Estimates for ideal, clean interfaces

## 4H SiC(0001)A on NaCl-type NaI(100)
ML-estimated r²SCAN+rVV10 results
ideal work of separation (W_sep): 0.44 J m-2

## cubic LaRh₂(110) on CsCl-type ErMg(110)
ML-estimated r²SCAN+rVV10 results
ideal work of separation (W_sep): 3.19 J m-2